Machine-learning estimates, not calculations

Formula  Space group  Case  Functional  Result
sapphire (aluminum(III) oxide)  -  $\mathrm{Ti_{Al}}$-$\mathrm{Li_{Al}}$  ML-HSE06  complex binding energy for $\mathrm{Li_{Al}}$[-] + $\mathrm{Ti_{Al}}$[+] → ($\mathrm{Li_{Al}}$–$\mathrm{Ti_{Al}}$)[0] (positive means attraction) 0.87 eV
HfZrO4  Pc  C on Zr's site next to In on Zr's site, an ordered alloy  ML-HSE06  complex binding energy for $\mathrm{C_{Zr}}$[5-] + $\mathrm{In_{Zr}}$[-] → ($\mathrm{C_{Zr}}$–$\mathrm{In_{Zr}}$)[6-] (positive means attraction) -0.14 eV